Estimates for ideal, clean interfaces

| Compound | Theory | Remark | Work of separation [J/m²] |
|---|---|---|---|
| Fm-3m Xe(110) on Pna21 BeSiN2(100) | estimated r2SCAN+rVV10 | - | 0.21 |
| Pm-3m HoHg(111) on P63/mmc Ru(0001) | estimated r2SCAN+rVV10 | - | 3.39 |
| P-3m1 titanium ditelluride (0001)/Cmc2₁ Ag₂GeS₃(110) interface | estimated r2SCAN+rVV10 | this method failed a lab check: work of separation | 0.22 |
| Fm-3m magnesium silicide (110)/Fd-3m MgRh₂O₄(110) interface | estimated r2SCAN+rVV10 | - | 3.71 |
| Im-3m niobium(110)/R-3m thallium antimony telluride (11-20) interface | estimated r2SCAN+rVV10 | this method failed a lab check: work of separation | 2.12 |
| P6₃/mmc lithium phosphide (0001)/P3₁21 tellurium(10-10) interface | estimated r2SCAN+rVV10 | - | 0.59 |
| I4/mmm Y₂BiO₂(101)/C2/c Cu₆Sn₅(100) interface | estimated r2SCAN+rVV10 | - | 1.18 |
| Pnma lanthanum yttrium oxide (100)/I4/mcm thallium indium ditelluride (110) interface | estimated r2SCAN+rVV10 | - | 1 |
| B-terminated rhombohedral MoB2-structured molybdenum diboride (0001)–beryllium(0001) interface | estimated r2SCAN+rVV10 | this method has passed no lab check, and failed one on pairs that react | 2.92 |
| P6₃/mmc technetium(0001)/Im-3m tantalum(110) interface | estimated r2SCAN+rVV10 | - | 5.29 |
| P2₁/c tricalcium tungstate (10-1)/Pa-3 magnesium ditelluride (110) interface | estimated r2SCAN+rVV10 | - | 0.91 |
| C2/m HgCdO₂(100)/I-42d magnesium germanium phosphide (110) interface | estimated r2SCAN+rVV10 | - | 1.39 |
| I4/mmm Ca₄Sb₂O(001)/C2/m yttrium disilicate (110) interface | estimated r2SCAN+rVV10 | - | 0.99 |
| P-3m1 tantalum hemicarbide (01-11)/R-3m PtCoO₂(01-12) interface | estimated r2SCAN+rVV10 | - | 3.34 |
| I-42d copper aluminum diselenide (101)/Pm-3m Ca₃BiN(110) interface | estimated r2SCAN+rVV10 | - | 0.96 |
| Pm-3m TmTl(100)/P6₃/mmc Ta₄AlC₃(0001) interface | estimated r2SCAN+rVV10 | - | 3.3 |
| P4/mmm FeNi(101)/Pa-3 palladium diarsenide (110) interface | estimated r2SCAN+rVV10 | - | 2.47 |
| Ta-terminated tantalum nitride (0001) (ε-TaN type)–titanium aluminide (101) interface | estimated r2SCAN+rVV10 | this method has passed no lab check, and failed one on pairs that react | 4.94 |
| C2/m cobalt monogermanide (110)/R-3c alumina(0001) interface | estimated r2SCAN+rVV10 | this method failed a lab check: work of separation | 1.19 |
| Fm-3m yttrium dodecaboride (111)/Fd-3m silicon(100) interface | estimated r2SCAN+rVV10 | this method failed a lab check: work of separation | 3.27 |
| Zr(0001) on MoSi2(110) (molybdenum disilicide structure) | estimated r2SCAN+rVV10 | this method has passed no lab check, and failed one on pairs that react | 3.99 |
| Fddd titanium disilicide (001)/R-3m barium hexafluorogermanate (11-20) interface | estimated r2SCAN+rVV10 | this method failed a lab check: work of separation | 0.67 |
| C2/m Pt₃Si(10-1)/Pm-3m PrMg(110) interface | estimated r2SCAN+rVV10 | - | 3.56 |
| C2/m Sr2Ru3O10(100) on P63/mmc Os(10-10) | estimated r2SCAN+rVV10 | - | 2.12 |